Estimated by a model fitted to DFT

Pt(111) on MoN(0001) (δ-MoN structure); ML-r²SCAN+rVV10 (remark: this method has passed no lab check, and failed one on pairs that react); interfacial work of separation 2.8 J/m²
P-3m1 Ba3MgNb2O9(11-20) on Pnma Sr3SiO(100); ML-r²SCAN+rVV10; interfacial work of separation 1 J/m²
Nb₃B₄(101) on top of CoAl(100); ML-r²SCAN+rVV10; interfacial work of separation 5.9 J/m²
Re(10-11) on top of BaO₂(110); ML-r²SCAN+rVV10 (remark: this method failed a lab check: work of separation); interfacial work of separation 1.6 J/m²
Co₂FeAl(110) on top of Ta₃Al₂C(110); ML-r²SCAN+rVV10; interfacial work of separation 3.8 J/m²
Nb₂Se(100) on top of BaAl₂O₄(0001); ML-r²SCAN+rVV10 (remark: this method failed a lab check: work of separation); interfacial work of separation 1.4 J/m²
MnAl(001) on top of Co₂B(101); ML-r²SCAN+rVV10; interfacial work of separation 4.4 J/m²
TaSi₂(0001) on top of Ni₃Si(111); ML-r²SCAN+rVV10; interfacial work of separation 5 J/m²
NiSi(001) on top of Ni₂B(211); ML-r²SCAN+rVV10; interfacial work of separation 3.9 J/m²
Ca(110) on top of Cu(111); ML-r²SCAN+rVV10; interfacial work of separation 2.1 J/m²
MgI₂(0001) on top of PbF₂(111); ML-r²SCAN+rVV10; interfacial work of separation 0.3 J/m²
Mg(0001) coating on rutile-structured OsO₂(110); ML-r²SCAN+rVV10 (remark: this method has passed no lab check, and failed one on pairs that react); interfacial work of separation 2.8 J/m²